Surrogate-model predictions

crystal  theory  remark  work of separation [J/m²]
Sb(0001) [R3̄m] grown on CdP₂(100) [Pna2₁]  ML-estimated r²SCAN+rVV10  this method failed a lab check: work of separation  0.46
Co(100) [Fm3̄m] grown on Au(111) [Fm3̄m]  ML-estimated r²SCAN+rVV10  -  3.29
Ce(001)/MgO(110)  ML-estimated r²SCAN+rVV10  this method failed a lab check: a work of adhesion's change between two substrates  2.16
TiSe(101̄0) [P6₃/mmc] grown on Nb₃Au(110) [Pm3̄n]  ML-estimated r²SCAN+rVV10  -  2.92
CdS(111)A [F4̄3m] grown on V₂MoO₈(010) [Cmm2]  ML-estimated r²SCAN+rVV10  -  0.54
Ti₂O(0001) [P3̄m1] grown on LiGa(111) [Fd3̄m]  ML-estimated r²SCAN+rVV10  -  2.13
CaO(100) [Fm3̄m] grown on ThNiSn(100) [F4̄3m]  ML-estimated r²SCAN+rVV10  -  0.79
P6/mmm TaB2(10-11) on Fm-3m TiC(100)  ML-estimated r²SCAN+rVV10  -  2.43
I4/mcm Ni2B(110) on R3m MoS2(0001)  ML-estimated r²SCAN+rVV10  this method failed a lab check: work of separation  1.7
Al(110) [Fm3̄m] grown on SrGa₄O₇(110) [C2/c]  ML-estimated r²SCAN+rVV10  this method failed a lab check: work of separation  1.92
MgSe₂(110) [Pa3̄] grown on RbNdS₂(101̄4) [R3̄m]  ML-estimated r²SCAN+rVV10  -  0.55
KMgF₃(100) [Pm3̄m] grown on BeTe(100) [F4̄3m]  ML-estimated r²SCAN+rVV10  -  1.07
P63/mmc MnSb(10-10) on Fm-3m SrS(100)  ML-estimated r²SCAN+rVV10  this method failed a lab check: work of separation  0.37
Os(0001)/YB-terminated YB₂(112̄1)  ML-estimated r²SCAN+rVV10  this method has passed no lab check, and failed one on pairs that react  4.66
I4/mmm TiH2(101) on P21/c NdS2(100)  ML-estimated r²SCAN+rVV10  this method failed a lab check: work of separation  0.98
ScS(100) [Fm3̄m] grown on BAs(110) [F4̄3m]  ML-estimated r²SCAN+rVV10  this method failed a lab check: work of separation  1.24
V(110)/CaWO₄(112)  ML-estimated r²SCAN+rVV10  this method failed a lab check: a work of adhesion's change between two substrates  1.75
C2/c MgGeO3(110) on Immm LiC(011)  ML-estimated r²SCAN+rVV10  -  0.74
HfRu(100) [Pm3̄m] grown on LuIr₂(111) [Fd3̄m]  ML-estimated r²SCAN+rVV10  -  5.12
CuInO₂(011̄2) [R3̄m] grown on NiPS₃(001) [C2/m]  ML-estimated r²SCAN+rVV10  -  0.48
Mo(111) [Im3̄m] grown on Y₂C(0001) [R3̄m]  ML-estimated r²SCAN+rVV10  -  2.67
WC(101̄1) [P6̄m2] grown on Pd₂B(101) [Pnnm]  ML-estimated r²SCAN+rVV10  -  3.7
I4/mcm W2B(101) on P21/c Pt5Se4(001)  ML-estimated r²SCAN+rVV10  -  2.81
P-3m1 MgBr2(0001) on P212121 BeO2H2(001)  ML-estimated r²SCAN+rVV10  -  0.18